ML-r²SCAN gives Ni9As2S2 (I-4m2) (remark: probably metallic, and in good metals electrons carry most of the heat) a glass limit of κ_lat of 1.1 W/m-K.
ML-r²SCAN gives tetragonal Sr2PdPt3Zn4 (#115) (remark: probably metallic, and in good metals electrons carry most of the heat) a glass limit of κ_lat of 0.55 W/m-K.
ML-r²SCAN+rVV10 predicts that tetragonal EuI2 (#85) has a glass limit of κ_lat of 0.27 W/m-K.
ML-r²SCAN predicts that V3Rh (Cmmm) (remark: probably metallic, and in good metals electrons carry most of the heat) has a glass limit of κ_lat of 1.4 W/m-K.
ML-r²SCAN predicts that tetragonal CaRuIn6 (#123) (remark: probably metallic, and in good metals electrons carry most of the heat) has a glass limit of κ_lat of 0.48 W/m-K.
ML-r²SCAN gives orthorhombic TiGa7Cu3Ni9 (#65) (remark: probably metallic, and in good metals electrons carry most of the heat) a glass limit of κ_lat of 1.1 W/m-K.
ML-r²SCAN gives monoclinic La2NiZn (#11) (remark: probably metallic, and in good metals electrons carry most of the heat) a glass limit of κ_lat of 0.35 W/m-K.
ML-r²SCAN gives tetragonal Dy2Ni2Pt (#127) (remark: probably metallic, and in good metals electrons carry most of the heat) a glass limit of κ_lat of 0.58 W/m-K.